Output of a DFT surrogate for real and hypothetical materials (not simulated directly):

Calculations on Fm-3m PbSe(110) on F-43m GaAs(100) with ML-r2SCAN+rVV10 with HSE06 band edges yield a conduction-band offset (PbSe minus GaAs) of -1.16 eV.

With ML-r2SCAN+rVV10 with HSE06 band edges, we obtain for digallium pentatelluride (121) (I4/m) on top of SrMg2As2 (0001) (P-3m1) a conduction-band offset (Ga2Te5 minus SrMg2As2) of -0.97 eV.